Estimated by a model fitted to DFT

The nearest-neighbour configuration of a single Si vacancy and Sn at a site normally held by Ge in zinc-blende SiGe (an ordered alloy) was studied in ML-HSE06, where its binding energy for all-neutral constituents equals 0.78 eV.

Within estimated HSE06, iodine substituting for oxygen next to lanthanum substituting for gallium in InGaZnO4 in P2/m (an ordered alloy) is found to have an energy released by the reaction I_O(+2) + La_Ga(+1) → I_O–La_Ga(+3) of 0.63 eV.

The Hf_B-S_N pair in zinc-blende BN was studied in estimated HSE06, where its neutral binding energy equals 1.92 eV.

Within ML-estimated HSE06, a nearest-neighbor pair of tantalum in place of one silicon atom and oxygen substituting for carbon in 3C-SiC is found to have a complex binding energy, O_C(0) + Ta_Si(+1) → O_C–Ta_Si(+1) of 1.39 eV.

Ta on the Zr sublattice with Ti substituting for Hf as its nearest neighbour in HfZrO4 in Pc (an ordered alloy) was studied in ML-predicted HSE06, where its binding energy (positive if they attract) (between neutral defects) equals 1.31 eV.

Within ML-predicted HSE06, substitutional lanthanum on the gallium sublattice next to phosphorus replacing an oxygen atom in β-Ga2O3 in C2/m is found to have a binding energy for all-neutral constituents of -0.1 eV.

Mg on Si's site next to Sb on Si's site in low quartz (SiO2) was studied in ML-HSE06, where its binding energy (positive if they attract) (between neutral defects) equals 4.27 eV.

Within estimated HSE06, substitutional arsenic on the nitrogen sublattice next to zirconium in place of one aluminum atom in wurtzite AlN in P63mc is found to have a neutral binding energy of 0.41 eV.

The C_O-In_Ge pair in rutile GeO2 was studied in ML-predicted HSE06, where its binding energy when E_F lies at the valence band's top equals 2.65 eV.

Within estimated HSE06, the nearest-neighbour pair of a single H interstitial and one Li atom in an interstitial position in zinc-blende GaAs is found to have a neutral complex dissociation energy of 1.69 eV.

Within estimated HSE06, Re on Zr's site next to Si on Zr's site in baddeleyite (ZrO2) is found to have a pair binding energy for a Fermi level at mid-gap of 0.53 eV.

The nearest-neighbour configuration of an extra Fe atom between lattice sites and Na substituting for Mg in MgO in Fm-3m was studied in ML-estimated HSE06, where its binding energy with the Fermi level at mid-gap equals 0.65 eV.

Within ML-predicted HSE06, F on O's site next to Ge on La's site in rhombohedral LaAlO3 is found to have a binding energy (positive if they attract) (F_O(+1) + Ge_La(-3) → F_O–Ge_La(-2)) of 0.71 eV.

Within ML-estimated HSE06, vanadium in an interstitial position complexed with a substitutional W impurity at the La site in hexagonal La2O3 in P-3m1 is found to have a complex binding energy for Fermi energy at mid-gap (energy released on pairing) of 0.32 eV.

The K_Hf-Ni_i complex in polar orthorhombic HfO2 was studied in estimated HSE06, where its binding energy evaluated at the host's own trapped hole's level equals -0.07 eV.

Within estimated HSE06, Au on Si's site next to interstitial Co in diamond cubic Si is found to have an association energy for Au_Si(-1) + Co_i(+1) → Au_Si–Co_i(0) of 1.04 eV.